Y4MnFeTe3Rh3 [Amm2] by ML-r2SCAN => solar absorptance at zero transmittance 53.6 %
NiV2Te6 [C2/m] by ML-r2SCAN+rVV10 => electronic DOS g(E_F) 0.377 per eV per atom
Sr2ZrO4 [No. 139], (110) facet by ML-r2SCAN => scalar surface stress ½ Tr f (positive if tensile) 0.90 N/m
BaZn2Hg2SeS4 [No. 160], 300 K by ML-r2SCAN => lattice thermal conductivity including grain-boundary scattering (100 nm grains) 0.85 W m⁻¹ K⁻¹